Estimated by a model fitted to DFT

Compound  Functional  Remark  Ideal work of separation [J/m2]
I4/mmm Bi2O2Te(103) on C2/m BaBiO3(10-1)  ML-estimated r2SCAN+rVV10  -  1.13
orthorhombic Ag3Sn(100)/trigonal TiS2(0001)  ML-estimated r2SCAN+rVV10  this method failed a lab check: work of separation  0.79
hexagonal Ti2GaC(0001)/tetragonal ZnCN2(110)  ML-estimated r2SCAN+rVV10  this method failed a lab check: work of separation  2.48
orthorhombic Rh2O3(010)/orthorhombic Gd3NbO7(100)  ML-estimated r2SCAN+rVV10  -  1.98